# Approximate values from a learned model for materials that may not exist (not first-principles results)

Within ML-r²SCAN, the Mg-Ni-Ag-Pd compound Mg$_{15}$Ni$_{18}$Ag$_{2}$Pd (space group Cmmm, #65) is found to have a heat of formation of -0.12 eV/atom.
Within ML-r²SCAN, the (10-1) surface of BaCaSiO4 (space group P21/m) is found to have an IP of 4.45 eV.
the Cs-Ca-Zn compound Cs$_{7}$Ca$_{8}$Zn$_{9}$ (space group P-3m1, #164) was studied in ML-r²SCAN, quasi-harmonic to first order, where its r2SCAN-calculated average linear thermal expansivity at T = 300 K equals 25.4 ×10⁻⁶ K⁻¹.
Li4Y3Er4NpPb2S16 (space group P-1) was studied in ML-r²SCAN, where its effective mass of holes equals 13.1 m_e.
Within ML-r²SCAN+rVV10, amorphous Fe71Ba18K11 oxide (remark: a learned potential made the glass) is found to have a gravimetric density of 4.84 g/cm3.
A sulfur-on-mercury antisite in Mg$_{2}$HgS$_{3}$ (magnesium mercury sulfide) (space group Fdd2, #43) was studied in ML-HSE (remark: further charges may be stable), where its (+/0) donor level above the valence band equals 0.92 eV.
Within ML-r²SCAN, Mn$_{7}$Nb$_{7}$Al$_{7}$InGa$_{5}$Ir$_{7}$ (space group Pm, #6) is found to have a heat of formation of -0.53 eV/atom.
Within ML-r²SCAN, Hf in dilute solid solution in bcc gallium (space group Im-3m, #229) is found to have a solution energy relative to the elemental solute of -0.94 eV.
Within ML-r²SCAN, VGe2 on InGaAs2(001) is found to have an interface energy per unit area of 1.08 J m-2.
Within ML-HSE, the (100) C$_{12}$H$_{17}$IO$_{3}$ surface (space group P2$_{1}$, #4) (from the bulk band edges) is found to have an IP of 5.90 eV.
Within ML-r²SCAN+rVV10 with HSE06 band edges, C54 RuAl$_{2}$ (001) on tetragonal LuVO$_{4}$ (100) is found to have a valence band lineup (RuAl$_{2}$ measured from LuVO$_{4}$) of 4.12 eV.
Within ML-r²SCAN, SrCu2(BO3)2 (space group I4/mcm) is found to have a predicted bandgap of 1.48 eV.
the Sr-Au-Al-Sn compound Sr$_{2}$Au$_{4}$AlSn$_{3}$ (space group P-4m2, #115) was studied in ML-r²SCAN, where its electrical resistivity at 300 K equals 21.7 uOhm cm.
Ca and Mn on each other's sites in MnCa3 (space group P42/mnm) (charge: 0) was studied in ML-r²SCAN, where its antisite pair formation energy (nearby sites) equals 1.20 eV.
Within ML-r²SCAN, the (114) face of Hf-Ir-Ru-Rh compound Hf$_{10}$Ir$_{7}$RuRh$_{6}$ (space group P4mm, #99) is found to have a work function φ of 4.44 eV.
Within ML-r²SCAN, Cd3AsS4Br (space group P63mc) is found to have a high-frequency dielectric constant of 5.80.
hexagonal CuAlO$_{2}$ (10-10) on hexagonal MoTe$_{2}$ (0001) was studied in ML-r²SCAN+rVV10 with HSE06 band edges, where its valence band lineup (CuAlO$_{2}$ measured from MoTe$_{2}$) equals -0.99 eV.
the Sc-Au-Rh compound Sc$_{5}$Au$_{4}$Rh (space group P4/mmm, #123) was studied in ML-r²SCAN, where its Drude plasma frequency equals 5.43 eV.
Sr$_{3}$AlO$_{4}$F (space group I4/mcm, #140) (temperature: 300) was studied in ML-r²SCAN+rVV10, where its directionally averaged lattice thermal conductivity κ$_{l}$ at 300 K for a monoisotopic composition (Peierls–Boltzmann equation, r2SCAN) equals 1.90 W/(m K).
R-3m LiRhO2(10-14) on Fd-3m Si(110), fit 2 was studied in ML-r²SCAN+rVV10 (remark: this method failed a lab check), where its interface separation energy equals 2.61 J m-2.
a-S-Ge-Se (27 at.% Ge and 24 at.% Se, balance S) was studied in ML-HSE (remark: a learned potential made the glass), where its predicted bandgap without tail states equals 2.85 eV.
Within ML-r²SCAN+rVV10, monolayer ZrS2 on Au(100) is found to have a rigid work of separation of 0.73 J m-2.
a-AlLaSiON (15.8 at.% Al, 12.9 at.% La, 11.7 at.% Si, 45.9 at.% O and 13.7 at.% N) was studied in an ML model of a learned potential, where its specific mass equals 4.22 g/cm3.
Within ML-HSE06+SOC, In$_{0.3125}$Al$_{0.6875}$N/AlN, (0001) orientation, at the in-plane lattice constant of ZnO (remark: this method failed a lab check) is found to have a conduction band lineup (AlN measured from In$_{0.3125}$Al$_{0.6875}$N) of 1.45 eV.